Approximate values: calculated results with some random noise added.

Evaluating the pairing energy for neutral defects (positive if bound) for Al on Si's site next to interstitial Si in diamond cubic Si (Fd-3m) (remark: Al_Si–Si_i(+1) has rearranged away from the named sites) with approximate hybrid DFT (HSE06) gives 1.52 eV.
Q: What is the approximate PBE0 pairing energy for Mg(Zr)^2- + Nb(Zr)^+ -> (Mg(Zr)–Nb(Zr))^- (positive if bound) for Mg on Zr's site next to Nb on Zr's site in monoclinic ZrO2 (P21/c)? A: about 0.59 eV.
Checked the approximate DFT (r2SCAN) 3D migration energy barrier E_m for Hf(i) migration in tetragonal STO (I4/mcm, no. 140, charge state +3, unpaired electrons: 1) and got about 2.71 eV.
Result for Si0.5Ge0.5 on Ge(001) with a substitutional Sn impurity (Ge or Si site) at the interface (0.78·10¹⁴ at./cm²) (remark: the alloy is an ordered stand-in), approximate DFT (r2SCAN) level, segregation energy E_seg from the Si0.5Ge0.5 interior: about -0.05 eV.
Note on Bi solute in Al at 700 K: grain boundary segregation free energy with approximate DFT (r2SCAN) is about -0.94 eV.
